Surrogate-model predictions

According to ML-HSE06, As occupying one C site and Pd on the Si sublattice on neighbouring sites in 4H-SiC has a complex binding energy for total charge 0 of 0.95 eV. According to estimated HSE06, silicon on the hafnium site next to interstitial cobalt in HfO2 (space group Pca21) has a pair binding energy (Si_Hf(0) + Co_i(+2) → Si_Hf–Co_i(+2)) of 1.17 eV.